Calculated results with some random noise added

With approximate hybrid DFT (HSE06), we obtain for C on O's site next to In on Hf's site in monoclinic HfO2 (space group P21/c) (remark: the host may rearrange around C_O–In_Hf(+2)) a (0/2+) defect level below the bottom of the conduction band of 2.57 eV.
Calculations on the hafnium-copper pair (Hf_Si–Cu_i) in α-quartz SiO2 with approximate hybrid DFT (HSE06) (remark: the host may rearrange around Hf_Si–Cu_i(-1)) yield a (1-/1+) defect level below the bottom of the conduction band of 2.02 eV.